Estimates from a network trained on simulations for possibly hypothetical materials (not first-principles results).

According to ML-hybrid DFT (HSE06), sodium hexafluoroarsenate(V) (R-3) has an ε_inf of 1.86. At the ML-r2SCAN+U and HSE06 level, Al3MoO6 (Ia-3) shows an ε_inf of 3.70. At the ML-HSE06, on the structure from r2SCAN level, CuGa2AsP2 (I-4m2) shows a HSE06 electronic dielectric constant of 11.3. According to ML-hybrid DFT (HSE06), InBi2O4Cl (P4/mmm) has an ε_inf of 4.93. At the ML-DFT (r2SCAN) level, chalcopyrite CuBTe2 shows an ε_inf of 11.1. At the ML-hybrid DFT (HSE06) level, Ba3Lu2Se2S4 (P-1) shows an ε_inf of 5.12. According to ML-DFT (r2SCAN), Ge3TeS2 (P3m1) has a r2SCAN electronic dielectric constant of 24.1. At the ML-hybrid DFT (HSE06) level, Na2Nb4O11 (R-3c) shows an ε_inf of 4.91. According to ML-hybrid DFT (HSE06), CsPdCl3 (Ibam) has an ε_inf of 3.05. According to ML-hybrid DFT (HSE06), InGaTe3 (Cc) has an ε_inf of 8.9. At the ML-DFT (r2SCAN) level, NaSr3NbO6 (R-3c) shows an ε_inf of 3.75. At the ML-DFT (r2SCAN) level, lithium metaarsenate (R-3) shows a r2SCAN electronic dielectric constant of 3.32.